Learned estimates of DFT results.

TaLaO₄ [C2/c, monoclinic], point defect Ta_La by ML-r2SCAN, against HSE06's band edges -> ionisation energy of the defect's deepest level with respect to the closer band edge 1.71 eV
In₀.₄₃₇₅Al₀.₃₇₅Ga₀.₁₈₇₅As/GaAs₁₋ₓSbₓ (x = 0.8125) heterostructure, pseudomorphic on GaAs(001) by ML-HSE06 + SOC -> predicted energy gap of the second layer 0.585 eV
Au₂Pd₈Se [P-1, triclinic] by ML-DFT (r2SCAN) -> largest principal value of ω_p 3.60 eV
Mn₇YO₁₂ [Im-3, cubic] by ML-r2SCAN+U -> reflectivity at the dip 9.8 %
Ag₄Te₄P₃S₃ [P2₁/c, monoclinic], temp. 300 K by ML-DFT (r2SCAN) -> coherence contribution to lattice thermal conductivity in percent 34.5
VSn₂TlF₈ [P-1, triclinic] by ML-r2SCAN+U+rVV10 -> molecular-field ordering temperature 2.9 K
ordered Ba₀.₂₅Sr₀.₇₅S [P4/mmm, tetragonal] by ML-r2SCAN + SOC -> coefficient α of the SOC-induced valence-band spin splitting 0.0000 eV Å
MgLiSiS [R-3m, rhombohedral] by ML-DFT (r2SCAN) -> vibrational contribution to the free energy at 50 K 49.1 meV/atom
monoclinic Ni₃Sn₄(001)/rhombohedral AgInO₂(01-12) by ML-r2SCAN+rVV10 -> d_min (film–substrate) 1.94 Å
TlBS₃ [Cc, monoclinic] by ML-DFT (r2SCAN) -> intensity of the strongest infrared line 462 km/mol
Fe₂Sr₂O₄Te [P4/m, tetragonal], temp. 300 K by ML-DFT (r2SCAN) -> constant-volume heat capacity 2.11 MJ/(m³ K)
interface between Mo(110) and Ga-terminated Ti₂GaC(0001) (211 MAX type) by ML-r2SCAN+rVV10 (remark: this method failed a lab check) -> adhesion work (no more than twice the surface energy of the metal) 4.24 J/m²
Si₂AsSe₃ [Immm, orthorhombic] by ML-r2SCAN+rVV10 -> ε_1 at 633 nm 7.0
La3RuMg2 [P4/mmm] by ML-DFT (r2SCAN) -> position of the lowest plasmon resonance 10.9 eV
Fe3Cu2Au10 [Cm] by ML-DFT (r2SCAN) -> crystal density 15.9 g/cm3
Zn₂Mn₇Sc₃ [C2/m, monoclinic] by ML-DFT (r2SCAN) -> imaginary part of the interband dielectric function at 1 eV 39.8